Estimates, from a fitted model

For each compound: ML-estimated Poisson coefficient; ML-estimated bulk modulus B [GPa]; ML-estimated thermal conductivity [W/(m K)]; ML-estimated volume per atom V₀ [Å³]; ML-estimated highest optical mode frequency [wavenumbers]
FeNiSb2Pt2: 0.37 150 12.0 16.56 221
BaTbSi4N7: 0.25 180 5.2 12.01 1056
LiYTe2: 0.24 33 1.66 28.6 229
TiB0.86Y0.098Dy0.002: 0.18 170 29.2 12.12 705
Sm2BaAl2O7: 0.24 160 3.16 12.22 730